Surrogate-model predictions

We ran estimated HSE06 on Lu substituting for Hf paired with a N interstitial in monoclinic HfO2 and found that its binding energy (positive if they attract) (Lu_Hf(-1) + N_i(+2) → Lu_Hf–N_i(+1)) is 0.8 eV.
When a single F interstitial and the Sn_Ga substitutional defect side by side in wurtzite GaN is calculated with estimated HSE06, the energy lowering upon pairing, Sn_Ga(+1) + F_i(-1) → Sn_Ga–F_i(0) is 0.62 eV.
When a Ni atom at an interstitial site beside an Au_Si substitution in silicon is calculated with ML-predicted HSE06, the binding energy (positive if they attract) (Au_Si(0) + Ni_i(0) → Au_Si–Ni_i(0)) is 0.64 eV.
We ran ML-HSE06 on the nearest-neighbour configuration of Ga at a site normally held by Al and the K interstitial in α-Al2O3 and found that its binding energy (attraction positive) for Ga_Al(-2) + K_i(+1) → Ga_Al–K_i(-1) is 1.68 eV.